Approximate values from a learned model for materials that may not exist.

## SbFeAl5 (P4/mmm)
ML-DFT-r2SCAN results
stiffness matrix element C66: 46 GPa

## Zr2Au9Al (P4/mmm, #123)
ML-DFT-r2SCAN results
stiffness matrix element C66: 39 GPa